Sc₄Mo₃WO₈ (space group Amm2) by ML-DFT-HSE06 → estimated band gap 0.5 eV
Al₃BC₃ (space group P6₃/mmc) by ML-DFT-HSE06 → estimated band gap 2.6 eV
Tl₄NdPu₃S₈ (space group Imm2) by ML-DFT-HSE06 (remark: 4f levels left out) → estimated band gap 1.9 eV
GaNbO₄ (space group C2/m) by ML-GW (G₀W₀@r2SCAN) → estimated band gap 5.7 eV
Sr7ZnRh2O11 (space group P1) by ML-DFT-HSE06 → estimated band gap 3.0 eV
Sc4SbSeI4 (space group P-6m2) by ML-DFT-HSE06 → estimated band gap 0.0 eV
C₈H₁₈Cu₃N₁₂O₆S₂ (space group P-1) by ML-DFT-HSE06 → estimated band gap 3.0 eV
C₂₁H₂₃NO₅S (space group P1) by ML-DFT-HSE06 → estimated band gap 4.2 eV
Al₂TeSe₂ (space group R-3m) by ML-GW (G₀W₀@r2SCAN) → estimated band gap 1.3 eV
Na3TeS3Cl (space group R3m) by ML-DFT-HSE06 → estimated band gap 3.1 eV
Sr₄LaAsSe₄ (space group I4/m) by ML-DFT-HSE06 → estimated band gap 1.5 eV
K2Zn3H8 (space group Pnnm) by ML-HSEsol → estimated band gap 4.4 eV
MgTa₂N₄ (space group C2) by ML-DFT-HSE06 → estimated band gap 1.9 eV
Na₃Cd₂TaO₆ (space group C2/m) by ML-DFT-HSE06 → estimated band gap 4.0 eV
Cs₂CdSnTe₄ (space group Fddd) by ML-GW (G₀W₀@HSE06) → estimated band gap 2.4 eV
ScEr(BO3)2 (space group R-3) by ML-G0W0 with spin-orbit coupling (remark: 4f levels left out) → estimated band gap 7.8 eV
YScS₂(S₂) (space group Cm) by ML-evGW0 → estimated band gap 2.8 eV
Be₂Sn₂SbAs₃ (space group C2) by ML-DFT-HSE06 → estimated band gap 0.9 eV
BSe (space group R-3m) by ML-GW (G₀W₀@r2SCAN) → estimated band gap 3.1 eV
RhGeCl₅ (space group P2₁/c) by ML-HSEsol → estimated band gap 3.2 eV
Na₂HgBr₄ (space group I-42m) by ML-DFT-HSE06 → estimated band gap 3.6 eV
SrCdPbCl₂O₂ (space group C2/c) by ML-DFT-HSE06 → estimated band gap 4.1 eV
AgCu₂F₆ (space group C2/m) by ML-DFT-HSE06 → estimated band gap 1.5 eV
CuRuF6 (space group P-1) by ML-GW (G₀W₀@r2SCAN) → estimated band gap 1.9 eV